Estimates for ideal, clean interfaces

orthorhombic dicobalt silicide (100) on cubic sodium bromide (110) / estimated r2SCAN+rVV10 (remark: this method failed a lab check: work of separation) / W_sep: 0.78 J m-2
hexagonal zirconium(101̄1) on orthorhombic iron diselenide (001) / estimated r2SCAN+rVV10 (remark: this method failed a lab check: work of separation) / W_sep: 3.5 J m-2